ML-r2SCAN+rVV10 gives Cs3LiV2Se6 (space group P-6c2) a Young modulus of 21.5 GPa.
ML-r2SCAN+rVV10 shifted to the HSE06 gap gives NbF5 (space group Pnma) a Δn(589 nm) of 0.049.